# Neural-network predictions for materials that may not exist (not simulated directly)

V8CrPt6S17 (P3), single Pt ↔ V site swap, charge: 0 by ML-r2SCAN meta-GGA → formation energy of a close antisite pair 1.57 eV
V3Pd4 (P6/mmm), single Pd ↔ V site swap, charge: 0 by ML-r2SCAN meta-GGA → formation energy of a close antisite pair 0.58 eV
Co2RhAl (Fm-3m), Co and Rh on each other's sites, charge: 0 by ML-r2SCAN meta-GGA → formation energy of a close antisite pair 0.16 eV
Mg3Sn5Se12 (Ia-3d), single Sn ↔ Mg site swap, charge: 0 by ML-r2SCAN+rVV10 → formation energy of a close antisite pair 0.23 eV